{"compound": "CaAg2Zr3", "space_group": "#191", "method": "ML-DFT-r2SCAN", "absorption of a small sphere in water (700 to 1350 nm) [μm²/μm³]": 5.00}